Approximate values from a learned model for known or invented materials

When CaPtTl<sub>2</sub> in Cmcm, orthorhombic is calculated with ML-r²SCAN, the unscreened plasma frequency is 4.65 eV.